Estimated by a model fitted to DFT

CaAg(001) (Cmcm)/Li(110) (Im-3m) was studied in ML-predicted r²SCAN+rVV10, where its work of separation W_sep equals 1.2 J m⁻².

Ca(001) on a SiO2(0001) (quartz type) substrate was studied in ML-predicted r²SCAN+rVV10 (remark: this method failed a lab check: a work of adhesion's change between two substrates), where its work of separation W_sep equals 0.3 J m⁻².

PtGeSe(100) (Pca21)/PbZrO3(001) (Pbam) was studied in ML-predicted r²SCAN+rVV10, where its work of separation W_sep equals 1.2 J m⁻².

Fe2B(001) (I4/mcm)/Ru5Si3(010) (Pbam) was studied in ML-predicted r²SCAN+rVV10, where its work of separation W_sep equals 4.3 J m⁻².

TiN(100) (Fm-3m)/AgScO2(01-12) (R-3m) was studied in ML-predicted r²SCAN+rVV10 (remark: this method failed a lab check: work of separation), where its work of separation W_sep equals 1.2 J m⁻².

BaCu4S3(010) (Cmcm)/Cu2HgGeS4(110) (I-42m) was studied in ML-predicted r²SCAN+rVV10, where its work of separation W_sep equals 0.7 J m⁻².

ScS(100) (Fm-3m)/LaS(100) (Fm-3m) was studied in ML-predicted r²SCAN+rVV10, where its work of separation W_sep equals 0.7 J m⁻².

Within ML-predicted r²SCAN+rVV10, PrCd(111) (Pm-3m)/TaGe2(10-11) (P6222) is found to have a work of separation W_sep of 2.8 J m⁻².

Within ML-predicted r²SCAN+rVV10, C(111) (Fd-3m)/InP(111)B (F-43m) is found to have a work of separation W_sep of 1.1 J m⁻².

CaAg(111) (Cmcm)/Ba2Nb5O9(001) (P4/mmm) was studied in ML-predicted r²SCAN+rVV10, where its work of separation W_sep equals 1.8 J m⁻².

Pm-3m TaIr3(100) on Fm-3m PaN(100) was studied in ML-predicted r²SCAN+rVV10, where its work of separation W_sep equals 4.5 J m⁻².

Pnnm Ti2Se(010) on P21/m Pt6Si5(001) was studied in ML-predicted r²SCAN+rVV10, where its work of separation W_sep equals 3.3 J m⁻².

I4/mmm SrGa4(101) on P4/nmm LaOBr(001) was studied in ML-predicted r²SCAN+rVV10 (remark: this method failed a lab check: work of separation), where its work of separation W_sep equals 0.5 J m⁻².

BiTaO4(010) (Pnna)/AlF3(0001) (R-3c) was studied in ML-predicted r²SCAN+rVV10, where its work of separation W_sep equals 0.5 J m⁻².

Pt(111) on a C49-type ZrSi2(001) substrate was studied in ML-predicted r²SCAN+rVV10 (remark: this method has passed no lab check, and failed one on pairs that react), where its work of separation W_sep equals 4.6 J m⁻².

Within ML-predicted r²SCAN+rVV10, I4/mmm MoSi2(110) on Pnma InSbS3(001) (remark: this method failed a lab check: work of separation) is found to have a work of separation W_sep of 0.9 J m⁻².

Within ML-predicted r²SCAN+rVV10, LaCu2(0001) (P6/mmm)/Ag(111) (Fm-3m) is found to have a work of separation W_sep of 2.2 J m⁻².

Within ML-predicted r²SCAN+rVV10, K(100) (Im-3m)/GeS(001) (Pnma) (remark: this method failed a lab check: work of separation) is found to have a work of separation W_sep of 0.8 J m⁻².

ZnS(0001)B (P63mc)/MgBr2(0001) (P-3m1) was studied in ML-predicted r²SCAN+rVV10, where its work of separation W_sep equals 0.2 J m⁻².

Within ML-predicted r²SCAN+rVV10, Ir(100) (Fm-3m)/TaO2(100) (P42/mnm) is found to have a work of separation W_sep of 2.7 J m⁻².

Within ML-predicted r²SCAN+rVV10, Ta2B(101) (I4/mcm)/Bi2Al4O9(010) (Pbam) (remark: this method failed a lab check: work of separation) is found to have a work of separation W_sep of 2.6 J m⁻².

LuPd(111) (Pm-3m)/Si2CN4(100) (Aea2) was studied in ML-predicted r²SCAN+rVV10 (remark: this method failed a lab check: work of separation), where its work of separation W_sep equals 1.9 J m⁻².

BiInO3(100) (Pna21)/MgAl2O4(110) (Fd-3m) was studied in ML-predicted r²SCAN+rVV10, where its work of separation W_sep equals 2.6 J m⁻².

Na(110) on a MnP-type PtSi(111) substrate was studied in ML-predicted r²SCAN+rVV10 (remark: this method has passed no lab check, and failed one on pairs that react), where its work of separation W_sep equals 1.7 J m⁻².